Machine-learning estimates for real and hypothetical materials (not first-principles results):

| Crystal | Space group | Case | Theory | Remark | Result |
|---|---|---|---|---|---|
| rhombohedral LaAlO3(10-14)/orthorhombic Sb2Se3(101) stack, fit 3 | - | - | ML-r2SCAN+rVV10 | this method failed a lab check | interface separation energy 0.55 J/m^2 |
| tetragonal Ca2ZnN2(001)/cubic CdS(110) stack | - | - | ML-r2SCAN+rVV10 | this method failed a lab check | interface separation energy 0.76 J/m^2 |
| LuNi3RhW2O12 | P1 | - | ML-GW (G₀W₀@r2SCAN) | - | estimated bandgap 2.16 eV |
| hexagonal SrAg5(11-21) on top of orthorhombic InGaN2(010) [wurtzite (10-10)] | - | - | ML-r2SCAN+rVV10 with HSE06 band edges | this method failed a lab check | Ec − EF at the interface 0.33 eV |
| NaSc(SO4)2 | P-1 | neutral Va(S) defect, sulfur chemical potential at its upper limit | ML-r2SCAN | - | energy of formation 8.72 eV |
| CaMo3N9 (calcium molybdenum nitride) | P2_1/m | (001)-oriented surface | ML-r2SCAN | - | work function φ 4.52 eV |
| Ga3RhO6 (gallium rhodium oxide) | R3 | (10-14)-oriented surface, from the bulk band edges | ML-r2SCAN | - | E_vac − E_VBM 6.82 eV |
| Cs2CuHgF6 | P4/mmm | - | ML-r2SCAN | - | effective mass of a hole (m*h) 1.10 m_0 |